Estimates for ideal, clean interfaces

At the ML-predicted r2SCAN+rVV10 level, P-62m Pd2Si(11-21) on I41/amd SrCu2O2(100) (remark: this method failed a lab check: work of separation) shows an ideal work of separation (W_sep) of 1.62 J m-2. At the ML-predicted r2SCAN+rVV10 level, Pd2B(110)/RbTbS2(0001) (remark: this method failed a lab check: work of separation) shows an ideal work of separation (W_sep) of 0.44 J m-2. According to ML-predicted r2SCAN+rVV10, YbPd(111)/Ba2NF(0001) (remark: this method failed a lab check: work of separation) has an ideal work of separation (W_sep) of 1.33 J m-2. At the ML-predicted r2SCAN+rVV10 level, I41/amd TaBO4(110) on P63/mmc SrAgP(10-10) shows an ideal work of separation (W_sep) of 0.66 J m-2. According to ML-predicted r2SCAN+rVV10, Mg(0001)/TmMg(110) has an ideal work of separation (W_sep) of 1.68 J m-2. At the ML-predicted r2SCAN+rVV10 level, ZnAl2Te4(100)/Cu2WS4(001) shows an ideal work of separation (W_sep) of 0.15 J m-2. At the ML-predicted r2SCAN+rVV10 level, TiGe2(111)/Ta2O5(111) (remark: this method failed a lab check: work of separation) shows an ideal work of separation (W_sep) of 0.7 J m-2. At the ML-predicted r2SCAN+rVV10 level, Fm-3m PaAs(100) on Fm-3m HoAs(100) shows an ideal work of separation (W_sep) of 2 J m-2. According to ML-predicted r2SCAN+rVV10, TaAs(103)/Hf3Te2(001) has an ideal work of separation (W_sep) of 0.35 J m-2. At the ML-predicted r2SCAN+rVV10 level, P-3m1 Ta2C(01-11) on F-43m AlP(100) (remark: this method failed a lab check: work of separation) shows an ideal work of separation (W_sep) of 2.56 J m-2. At the ML-predicted r2SCAN+rVV10 level, Pm-3m TmTl(111) on P63/mmc Tc(0001) shows an ideal work of separation (W_sep) of 3.04 J m-2. According to ML-predicted r2SCAN+rVV10, FePd(101)/β-W(111) has an ideal work of separation (W_sep) of 4.49 J m-2. At the ML-predicted r2SCAN+rVV10 level, R-3m Y2C(10-14) on P63/mmc Tb(10-11) shows an ideal work of separation (W_sep) of 1.8 J m-2. According to ML-predicted r2SCAN+rVV10, Ac(100)/CuGaSe2(110) (remark: this method failed a lab check: work of separation) has an ideal work of separation (W_sep) of 1.77 J m-2. At the ML-predicted r2SCAN+rVV10 level, HfIr3(110)/FeSn(20-21) shows an ideal work of separation (W_sep) of 3.52 J m-2. At the ML-predicted r2SCAN+rVV10 level, ThN(111)/ZnO(0001)A (remark: this method failed a lab check: work of separation) shows an ideal work of separation (W_sep) of 5.12 J m-2.